Estimated by a model fitted to DFT

formula & space group & case & theory & remark & result \\
\hline
zinc-blende CdTe & - & K on Cd's site next to Si on Te's site & ML-predicted HSE06 & - & binding energy with pair and constituents neutral 0.68 eV \\
4H-SiC & - & nearest-neighbour pair of the V_C defect and one Hf atom in place of a host C atom & surrogate HSE06 & shallow levels aren't counted & transition level below conduction band (0/-1) 0.69 eV \\
bulk hexagonal BN & - & substitutional Si on the B site directly beside one Co atom in an interstitial position & ML-predicted HSE06 & - & binding energy with the Fermi level at mid-gap 0.13 eV \\
ZnO & P63mc & F interstitial, q = +1, wurtzite & surrogate r2SCAN & - & migration enthalpy 1.37 eV \\
cubic Sc2O3 & Ia-3 & complex of an interstitial Ni atom and substitutional Al on the Sc site at nearest-neighbour separation & ML-predicted HSE06 & - & fixed-charge binding energy (q = -2) 0.72 eV \\
α-Al2O3 & R-3c & Zn substituting for Al paired with one Ba atom in place of a host Al atom at nearest-neighbour distance & surrogate HSE06 & - & binding energy (positive if they attract) (between neutral defects) 1.07 eV \\
cubic GaAs & - & O_As substitution paired with an extra, interstitial Cu atom & ML-predicted HSE06 & shallow levels aren't counted & transition level above valence band (+2/0) 0.43 eV \\
monoclinic Ga2O3 & - & Sn on Ga's site next to interstitial Cr & surrogate HSE06 & - & binding energy for Sn_Ga(+1) + Cr_i(+3) → Sn_Ga–Cr_i(+4) -1.24 eV \\